Rough figures, taken from calculations and perturbed at random.

For the interface of GaAs on Ge(001), approximate DFT-r2SCAN gives the valence band offset (GaAs less Ge) as -0.81 eV.
Next is the interface of Al0.5Ga0.5As grown on (001) GaAs, where approximate DFT-r2SCAN puts the valence band offset (Al0.5Ga0.5As less GaAs) at -0.20 eV.
Applied to the interface of In0.5Al0.5As grown on (001) In0.5Ga0.5As, approximate DFT-r2SCAN gives the valence band offset (In0.5Al0.5As less In0.5Ga0.5As) as -0.33 eV.
With the approximate DFT-r2SCAN functional, the valence band offset (Al0.5Ga0.5As less GaAs) for the interface of Al0.5Ga0.5As on GaAs(001) works out to about -0.2 eV.
Density functional theory with approximate DFT-HSE06 puts the valence band offset (AlN less GaN) for the interface of AlN grown on (0001) GaN at about -0.5 eV.
